Estimates for ideal, clean interfaces

Q: What does ML-estimated r²SCAN+rVV10 give for Pm-3m ZrRu(111) on Pm-3m CuAu3(100)?
A: The interface separation energy is 3.67 J/m2.

Task: estimate the ML-estimated r²SCAN+rVV10 result for Pt3Ge(211)/SiSe2(010) (remark: this method failed a lab check: work of separation).
Answer: interface separation energy 0.69 J/m2